ML-r2SCAN+U predicts that Al₂Ni₂O₅ (C2/c, monoclinic) has a vibrational contribution to the free energy at 1000 K of -152 meV per atom.
ML-DFT (r2SCAN) gives Sr₂Ge₃Se₈ (P2₁/c, monoclinic) a vibrational contribution to the free energy at 1000 K of -462 meV per atom.
ML-DFT (r2SCAN) predicts that Sr₃CaHf₂Au₄S₁₀ (P2₁, monoclinic) has a vibrational contribution to the free energy at 1000 K of -429 meV per atom.
ML-r2SCAN+rVV10 gives FrAgF₆ (R-3m, rhombohedral) a vibrational contribution to the free energy at 1000 K of -363 meV per atom.
ML-r2SCAN+rVV10 predicts that SbTe (P-1) has a vibrational contribution to the free energy at 1000 K of -563 meV per atom.
ML-r2SCAN+U+rVV10 predicts that Tl₂PbVCl₆ (Fm-3m, cubic) has a vibrational contribution to the free energy at 1000 K of -540 meV per atom.
ML-r2SCAN+U predicts that Sm(IO3)3 (P21/c) has a vibrational contribution to the free energy at 1000 K of -262 meV per atom.
ML-DFT (r2SCAN) predicts that Mn₃Rh (Pm-3m, cubic) has a vibrational contribution to the free energy at 1000 K of -361 meV per atom.